Surrogate-model predictions

surrogate r2SCAN+rVV10 gives the TiN (001)/YVO4 (110) (zircon type) interface (remark: this method failed a lab check: a work of adhesion's change between two substrates) a work of separation (WoS) of 1.01 J/m^2.

surrogate r2SCAN+rVV10 gives Cs2O (0001) deposited on tetragonal HfO2 (001) a work of interfacial separation of 0.45 J/m^2.

surrogate r2SCAN+rVV10 gives Ru (0001) deposited on KMgH3 (110) (remark: this method failed a lab check: work of separation) a work of interfacial separation of 1.92 J/m^2.

surrogate r2SCAN+rVV10 predicts that TiSi2 (010) [Cmcm] deposited on MoSi2 (001) has a work of interfacial separation of 3.31 J/m^2.

surrogate r2SCAN+rVV10 predicts that YPd3 (110) deposited on Ge (110) (remark: this method failed a lab check: work of separation) has a work of interfacial separation of 3 J/m^2.

surrogate r2SCAN+rVV10 gives RuAl2 (111) deposited on SrTe (100) a work of interfacial separation of 0.71 J/m^2.

surrogate r2SCAN+rVV10 predicts that TaN (10-11) [P-6m2] deposited on YMg (100) has a work of interfacial separation of 3.2 J/m^2.

surrogate r2SCAN+rVV10 gives TmTl (100) deposited on fcc Co (111) a work of interfacial separation of 3.37 J/m^2.

surrogate r2SCAN+rVV10 gives Fm-3m Th(111) on Fm-3m Ca(111) a work of interfacial separation of 1.36 J/m^2.

surrogate r2SCAN+rVV10 predicts that Mo3Ga (100) deposited on FeSi (100) (remark: this method failed a lab check: work of separation) has a work of interfacial separation of 4.28 J/m^2.

surrogate r2SCAN+rVV10 predicts that TiB2 (0001) deposited on Mo2N (001) has a work of interfacial separation of 4.97 J/m^2.

surrogate r2SCAN+rVV10 gives Fm-3m Co2FeAl(100) on Fm-3m Rh(111) a work of interfacial separation of 4.8 J/m^2.

surrogate r2SCAN+rVV10 gives ZrGe2 (001) deposited on RuAl (110) a work of interfacial separation of 3.34 J/m^2.

surrogate r2SCAN+rVV10 gives Fe4N (100) deposited on LaCu2 (0001) a work of interfacial separation of 3.51 J/m^2.

surrogate r2SCAN+rVV10 gives the Hf (0001)/AlF3 (10−10) (rhombohedral trifluoride type) interface (remark: this method failed a lab check: a work of adhesion's change between two substrates) a work of separation (WoS) of 1.71 J/m^2.

surrogate r2SCAN+rVV10 gives Pm-3m RuAl(111) on Cmcm TiSi2(021) a work of interfacial separation of 4.91 J/m^2.

surrogate r2SCAN+rVV10 predicts that the Sb (0001)/WSi-terminated W5Si3 (110) (W5Si3 type) interface (remark: this method has passed no lab check, and failed one on pairs that react) has a work of separation (WoS) of 2.21 J/m^2.

surrogate r2SCAN+rVV10 predicts that Mo3Ge (100) deposited on Ni3S2 (10-11) has a work of interfacial separation of 2.86 J/m^2.

surrogate r2SCAN+rVV10 predicts that Pm-3m YZn(110) on Fm-3m Co(110) has a work of interfacial separation of 3.66 J/m^2.

surrogate r2SCAN+rVV10 predicts that the Al (111)/GaPO4 (01−12) (berlinite type) interface (remark: this method failed a lab check: a work of adhesion's change between two substrates) has a work of separation (WoS) of 1.35 J/m^2.

surrogate r2SCAN+rVV10 predicts that TaRuSb (100) deposited on cubic CdS (110) has a work of interfacial separation of 1.45 J/m^2.

surrogate r2SCAN+rVV10 gives hexagonal Si3N4 (10-10) deposited on LiNbO2 (0001) a work of interfacial separation of 2.08 J/m^2.

surrogate r2SCAN+rVV10 predicts that Pm-3m FeCo(110) on I41/amd YSi2(101) has a work of interfacial separation of 3.62 J/m^2.

surrogate r2SCAN+rVV10 predicts that ThRh3 (110) deposited on Pt2Ge (10-11) has a work of interfacial separation of 3.79 J/m^2.

surrogate r2SCAN+rVV10 gives Pt2Si (100) deposited on ZrRh3 (100) a work of interfacial separation of 3.98 J/m^2.

surrogate r2SCAN+rVV10 gives Ir2Si (001) deposited on TiGa3 (001) a work of interfacial separation of 3.86 J/m^2.

surrogate r2SCAN+rVV10 gives P-6m2 TaN(10-11) on C2/m Ga4GeO8(001) (remark: this method failed a lab check: work of separation) a work of interfacial separation of 3.42 J/m^2.

surrogate r2SCAN+rVV10 predicts that Pm-3m ErMg(111) on P21/c La2Si2O7(001) (remark: this method failed a lab check: work of separation) has a work of interfacial separation of 2.07 J/m^2.

surrogate r2SCAN+rVV10 predicts that CdGeAs2 (110) deposited on CdSiAs2 (110) has a work of interfacial separation of 1.37 J/m^2.

surrogate r2SCAN+rVV10 gives MgPd (100) deposited on Zr3O (10-11) a work of interfacial separation of 3.72 J/m^2.

surrogate r2SCAN+rVV10 gives YSi (001) deposited on NiF2 (100) (remark: this method failed a lab check: work of separation) a work of interfacial separation of 1.04 J/m^2.

surrogate r2SCAN+rVV10 predicts that P-3m1 Sb2Te(0001) on I4/mmm Dy2O2Te(103) (remark: this method failed a lab check: work of separation) has a work of interfacial separation of 0.34 J/m^2.